# Properties predicted by machine learning (not simulated directly)

[ML-r2SCAN+rVV10] TlBSe2S (space group Cc): heat of formation = -0.3 eV/atom
[ML-r2SCAN and r2SCAN+rVV10] defect chalcopyrite mercury indium selenide: ε_inf = 7.7
[ML-HSE06] Tb15AuS32 (space group C2) (remark: 4f levels left out): estimated band gap = 1.2 eV
[ML-r2SCAN] HoGa31O48 (space group P1): bulk modulus K = 213 GPa